MgK₂CsF₅ (Immm) | ML-r2SCAN meta-GGA (remark: without LO-TO splitting) | highest optical phonon frequency at Γ: 480 cm^-1
KTi₂Cu₈Po₈Au (Fm-3m) | ML-HSE06 hybrid DFT | εs: 19
melt-quenched amorphous gallium-tellurium-selenium (10 at.% Ga, 22 at.% Te and 68 at.% Se) | ML-r2SCAN+D3 (remark: a learned potential made the glass) | energy of formation: -0.1 eV/atom
rhombohedral Sb₂Te₃ (0001)/monoclinic HgCdO₂ (100) heterointerface | ML-r2SCAN+rVV10 with HSE06 band edges | valence band offset (Sb₂Te₃ relative to HgCdO₂): 1.4 eV